Approximate values from a learned model for known or invented materials.

Task: estimate the ML-HSE result for an O-on-N substitution in Sr₂VN₃ (#15) (remark: further charges may be stable).
Answer: (+/0) thermodynamic transition level above the valence band edge 2.2 eV